Rough figures, taken from calculations and perturbed at random

approximate HSE06 predicts that the nearest-neighbour configuration of one Si atom in place of a host Hf atom and the O_i defect in monoclinic HfO2 [P21/c] has a binding energy for all-neutral constituents of 0.98 eV.
approximate HSE06 predicts that the nearest-neighbour pair of a single In atom replacing Si and B at a site normally held by Si in silicon has a -1/-2 thermodynamic level (from VBM) of 0.73 eV.